ML-DFT-r2SCAN gives Y5Mg5Ge2Pt12 (100) [Cmmm, orthorhombic] a surface energy of 1.32 J/m². ML-DFT-r2SCAN gives AuZn6Ga2 (211) [Immm, orthorhombic] a surface energy of 0.73 J/m². ML-DFT-r2SCAN predicts that CrNp7O16 (100) [P1, triclinic] has a surface energy of 1.11 J/m². ML-DFT-r2SCAN gives Cr2Si (100) [Pnma, orthorhombic] a surface energy of 1.98 J/m². ML-DFT-r2SCAN predicts that Sr2Fe2AsO3 (111) [P4/nmm, tetragonal] has a surface energy of 0.93 J/m². ML-r2SCAN+rVV10 predicts that In4GaSnBi3 (111) [P2, monoclinic] has a surface energy of 0.51 J/m². ML-r2SCAN+rVV10 gives Ca3InBi2N (001) [Immm, orthorhombic] a surface energy of 0.55 J/m². ML-r2SCAN+rVV10 predicts that ordered AuCd0.5Zn0.5 (111) [Fm-3m, cubic] has a surface energy of 1.13 J/m². ML-DFT-PBEsol gives LaMgGa (11-21) [P-62m, hexagonal] a surface energy of 1.05 J/m². ML-DFT-r2SCAN gives Hf4Sn5 (120) [I4/m, tetragonal] a surface energy of 1.06 J/m². ML-DFT-r2SCAN gives the (001) surface of LiMoTe [P4/nmm] a surface energy of 0.17 J/m². ML-r2SCAN+D4 gives Rh4Sn3P (112) [Pm, monoclinic] a surface energy of 1.52 J/m².